Estimates from a network trained on simulations for known or invented materials.

Within ML-r²SCAN with HSE06 band edges, a chlorine-on-lutetium antisite in LuOCl (space group R-3m) (growth conditions giving the lowest defect formation energy) (remark: further charges may be stable) is found to have a formation energy for EF in the middle of the band gap of 3.67 eV.
La on Ba's site in BaSi4O9 (space group P-6c2) (in the growth that favours it most) was studied in ML-r²SCAN with HSE06 band edges (remark: further charges may be stable), where its formation energy for EF in the middle of the band gap equals 0.23 eV.
Nb on Cs's site in Cs2NbSeS2 (space group C2/m) (in the growth that favours it most) was studied in ML-r²SCAN+rVV10 with HSE06 band edges (remark: further charges may be stable), where its formation energy for EF in the middle of the band gap equals 3.30 eV.
Within ML-r²SCAN with HSE06 band edges, the hydrogen interstitial in CsNbB2O6 (space group Pmn21) (growth conditions giving the lowest defect formation energy) (remark: further charges may be stable) is found to have a formation energy for EF in the middle of the band gap of -0.21 eV.
Magnesium-site indium in MgGaAsTe (space group R3m) (growth conditions giving the lowest defect formation energy) was studied in ML-r²SCAN+rVV10 with HSE06 band edges (remark: further charges may be stable), where its formation energy for EF in the middle of the band gap equals -0.14 eV.
S vacancy in Cu2ZnSnTe3S (space group Cm) (in the growth that favours it most) was studied in ML-r²SCAN with HSE06 band edges (remark: further charges may be stable), where its formation energy for EF in the middle of the band gap equals 1.30 eV.
Within ML-r²SCAN with HSE06 band edges, Mg on Y's site in YBiO3 (space group Pnma) (in the growth that favours it most) (remark: further charges may be stable) is found to have a formation energy for EF in the middle of the band gap of -0.16 eV.
Within ML-r²SCAN+rVV10 with HSE06 band edges, a vacancy on the tellurium sublattice in Sb4GeTe7 (space group P-3m1) (growth conditions giving the lowest defect formation energy) (remark: further charges may be stable) is found to have a formation energy for EF in the middle of the band gap of 1.36 eV.
Within ML-r²SCAN+rVV10 with HSE06 band edges, a beryllium-on-sulfur antisite in Na2BeS2 (space group Ibam) (growth conditions giving the lowest defect formation energy) (remark: further charges may be stable) is found to have a formation energy for EF in the middle of the band gap of 3.23 eV.
The nitrogen self-interstitial in CaSiN2 (space group P21/c) (growth conditions giving the lowest defect formation energy) was studied in ML-r²SCAN with HSE06 band edges (remark: further charges may be stable), where its formation energy for EF in the middle of the band gap equals 3.44 eV.
Within ML-r²SCAN with HSE06 band edges, manganese-site yttrium in MgMn2O8 (space group P-3m1) (growth conditions giving the lowest defect formation energy) (remark: further charges may be stable) is found to have a formation energy for EF in the middle of the band gap of 4.37 eV.
Within ML-r²SCAN with HSE06 band edges, zinc-site aluminum in Be11Zn4HgSe16 (space group R3m) (growth conditions giving the lowest defect formation energy) (remark: further charges may be stable) is found to have a formation energy for EF in the middle of the band gap of 0.58 eV.
A vacancy on the niobium sublattice in Mg2NbN3 (space group P-42m) (growth conditions giving the lowest defect formation energy) was studied in ML-r²SCAN with HSE06 band edges (remark: further charges may be stable), where its formation energy for EF in the middle of the band gap equals 6.43 eV.
The phosphorus self-interstitial in ordered GaAs0.75P0.25 (space group P-43m) (growth conditions giving the lowest defect formation energy) was studied in ML-r²SCAN+rVV10 with HSE06 band edges (remark: further charges may be stable), where its formation energy for EF in the middle of the band gap equals 3.48 eV.
Within ML-r²SCAN with HSE06 band edges, O vacancy in Sr5As6Pd4O16 (space group Pmmn) (in the growth that favours it most) (remark: further charges may be stable) is found to have a formation energy for EF in the middle of the band gap of 1.34 eV.
Within ML-r²SCAN+rVV10 with HSE06 band edges, In on Cd's site in MgCd7Te8 (space group F-43m) (in the growth that favours it most) (remark: further charges may be stable) is found to have a formation energy for EF in the middle of the band gap of -0.05 eV.